Machine-learning estimates, not calculations

crystal & theory & remark & work of separation [J/m²] \\
\hline
V(100) with an Y2C3(100) overlayer & ML-estimated r2SCAN+rVV10 & - & 3.1 \\
Pnnm Pd2B(101) on Fd-3m ZrW2(110) & ML-estimated r2SCAN+rVV10 & - & 4.5 \\
Fm-3m Al(100) on R-3 Mo3Te4(11-20) & ML-estimated r2SCAN+rVV10 & - & 0.7 \\
Fm-3m Co2MnGe(100) on I4/mcm CuAl2(101) & ML-estimated r2SCAN+rVV10 & - & 4.1 \\
Ce(001) coating on CaWO4(001) & ML-estimated r2SCAN+rVV10 & this method failed a lab check: a work of adhesion's change between two substrates & 1.4 \\
LaN(100) with a cubic ZnS(110) overlayer & ML-estimated r2SCAN+rVV10 & - & 0.9 \\
W(110) on MoO3(100) (molybdite structure) & ML-estimated r2SCAN+rVV10 & this method failed a lab check: a work of adhesion's change between two substrates & 2 \\
Immm V3B4(001) on Pm-3m LaMg(100) & ML-estimated r2SCAN+rVV10 & - & 2.4 \\
NaYS2(10-14) with a ScPt3(100) overlayer & ML-estimated r2SCAN+rVV10 & this method failed a lab check: work of separation & 1.6 \\
Zr(0001) coating on Ti-terminated Ti2SC(0001) & ML-estimated r2SCAN+rVV10 & this method has passed no lab check, and failed one on pairs that react & 3.8 \\
P-6m2 ZrTe(10-11) on Fm-3m BaO(100) & ML-estimated r2SCAN+rVV10 & this method failed a lab check: work of separation & 1.3 \\
P21/m ZrTe3(001) on Cmcm CsCuO(010) & ML-estimated r2SCAN+rVV10 & this method failed a lab check: work of separation & 0.4 \\